# Estimates from a network trained on simulations for possibly hypothetical materials (not first-principles results)

ML-r2SCAN predicts that Ag<sub>2</sub>AuAl (Pmmn) has a B<sub>0</sub> of 121 GPa.
ML-r2SCAN with HSE06 band edges gives a bromine dopant on a selenium site (BrSe) in KNa<sub>3</sub>Ga<sub>4</sub>Se<sub>6</sub> (C2/m) (under the most favorable growth conditions for the defect) (remark: further charges may be stable) an E<sub>form</sub> (E<sub>F</sub> at midgap) of 0.81 eV.
ML-r2SCAN gives the (11-23) surface of MnPd3Cu4 (R-3m) a surface formation energy of 1.67 J/m^2.
ML-r2SCAN with HSE06 band edges predicts that a vacant fluorine site (VF) in YF<sub>3</sub> (P4/nmm) (under the most favorable growth conditions for the defect) (remark: further charges may be stable) has an E<sub>form</sub> (E<sub>F</sub> at midgap) of -1.82 eV.
ML-r2SCAN gives CoZn13 on ZnS(001) an energy per unit interface area of 0.81 J/m^2.
ML-r2SCAN+rVV10 gives Cs2KAs (Cmcm) a B<sub>0</sub> of 12.6 GPa.
ML-r2SCAN gives PdPb2 on diamond(111) an energy per unit interface area of 4.02 J/m^2.
ML-r2SCAN+rVV10 predicts that amorphous Ir62La34Hf4 oxide (remark: a learned potential made the glass) has a formation energy of -2.31 eV/atom.
ML-r2SCAN+rVV10 predicts that amorphous Ta60Mg23Ba9Si8 oxide (remark: a learned potential made the glass) has a formation energy of -3.08 eV/atom.
ML-r2SCAN on a learned potential's paths gives Pd migration by the vacancy mechanism in MgPd3 (P4/mmm) (path: the easiest) an activation energy for migration of 0.90 eV.
ML-r2SCAN predicts that SiMgScON glass (20.4 at.% Si, 18.3 at.% Mg, 2 at.% Sc, 53.3 at.% O and 5.9 at.% N) (remark: a learned potential made the glass) has a predicted energy gap including band tails of 3.67 eV.
ML-r2SCAN gives the Al(Li) alloy at 400 K a ΔG<sub>seg</sub> (bulk → GB) of -0.24 eV.
ML-HSE06 with spin–orbit coupling predicts that Al<sub>0.125</sub>Ga<sub>0.875</sub>As<sub>0.375</sub>Sb<sub>0.625</sub>/AlSb<sub>0.25</sub>P<sub>0.75</sub>, coherently strained to (001)-oriented Si<sub>0.78125</sub>Ge<sub>0.21875</sub> (remark: this method failed a lab check) has a valence band offset ΔE<sub>v</sub> (positive if lower in AlP<sub>0.75</sub>Sb<sub>0.25</sub>) of 1.08 eV.
ML-r2SCAN gives Nd<sub>6</sub>Pd<sub>13</sub>Zn<sub>4</sub> (Im-3m) (remark: 4f levels left out) a predicted band gap of 0.00 eV.
ML-r2SCAN predicts that K<sub>5</sub>Na<sub>6</sub>In<sub>5</sub>Ag<sub>4</sub>F<sub>30</sub> (P2<sub>1</sub>/c) has a formation enthalpy of -2.66 eV/atom.
ML-HSE06 gives Cu<sub>2</sub>Mg<sub>2</sub>CeO<sub>6</sub> (C2/m) a predicted band gap of 3.14 eV.
ML-r2SCAN predicts that SrPd<sub>2</sub>GaSb (P4/nmm) has a plasma frequency of 4.66 eV.
ML-r2SCAN+rVV10 gives Bi–Ge–Se–S glass (8 at.% Bi, 21 at.% Ge, 62 at.% Se and 9 at.% S) (remark: a learned potential made the glass) a Young's modulus E of 14.7 GPa.
ML-HSE06 with spin–orbit coupling gives Mg<sub>0.8125</sub>Zn<sub>0.1875</sub>Te/CdTe, coherently strained to (110)-oriented CdSe<sub>0.5</sub>Te<sub>0.5</sub> (remark: this method failed a lab check) a valence band offset ΔE<sub>v</sub> (positive if lower in CdTe) of -0.69 eV.
ML-r2SCAN predicts that a neutral vacant oxygen site (VO) in Sr<sub>3</sub>P<sub>2</sub>O<sub>8</sub> (R-3m) (under oxygen-rich conditions) has a formation energy E<sub>f</sub> of 5.25 eV.
ML-r2SCAN gives Sr<sub>2</sub>Ag<sub>3</sub>Sn<sub>2</sub>AuS<sub>8</sub> (C222<sub>1</sub>) a clamped-ion permittivity ε<sub>∞</sub> computed with the r2SCAN functional of 6.58.
ML-r2SCAN+rVV10 gives cubic KMgF<sub>3</sub> (110) grown on cubic SiC<sub>2</sub>N<sub>4</sub> (110) (remark: this method failed a lab check) a separation work of 0.56 J/m^2.
ML-r2SCAN gives the (131) surface of Rb4AgS3 (Cmmm) a surface formation energy of 0.22 J/m^2.
ML-HSEsol gives Cs<sub>2</sub>Ca<sub>2</sub>In<sub>4</sub>As<sub>4</sub>P<sub>3</sub> (P1) a predicted band gap of 1.01 eV.
ML-r2SCAN+rVV10 with HSE06 band edges predicts that Mn on Cu's site in La3CuSiSe7 (P63) (remark: further charges may be stable) has a charge-state transition level (+/0) referenced to the VBM of 1.94 eV.
ML-r2SCAN gives La<sub>5</sub>GaAs<sub>2</sub>P<sub>2</sub> (P-6) an electron-phonon resistivity at 300 K of 86 μΩ·cm.
ML-HSE06 predicts that TlSb<sub>3</sub>F<sub>18</sub> (P-3) has a predicted band gap of 5.02 eV.
ML-r2SCAN+rVV10 predicts that Fe(110) on SrO(001) (rock salt structure) (remark: this method failed a lab check) has an ideal work of separation (W<sub>sep</sub>) of 1.08 J/m^2.
ML-r2SCAN gives CuLa (P4/n) a plasma frequency of 2.36 eV.
ML-r2SCAN gives Ta<sub>12</sub>TiNb<sub>7</sub>Sn<sub>7</sub> (R3) a predicted band gap of 0.00 eV.
ML-r2SCAN with hybrid band edges gives the amorphous Al<sub>0.8</sub>B<sub>0.2</sub>O<sub>1.5</sub>/InSb insulator-semiconductor interface (remark: a learned potential made the glass; this method failed a lab check) a CBO (Al<sub>0.8</sub>B<sub>0.2</sub>O<sub>1.5</sub> relative to InSb) of 3.79 eV.
ML-PBEsol predicts that Ti<sub>3</sub>Zr<sub>3</sub>FeInBi (P-6) has a shear modulus of 51 GPa.